# Approximate values from a learned model for known or invented materials (not first-principles results)

Within ML-DFT (r2SCAN), Hf<sub>4</sub>Cr<sub>3</sub>CuSn<sub>4</sub> (P-43m, #215) is found to have a formation energy from the elements of -0.2 eV per atom.
La3PtGa5O14 (P321) was studied in ML-DFT (r2SCAN), where its formation energy from the elements equals -2.5 eV per atom.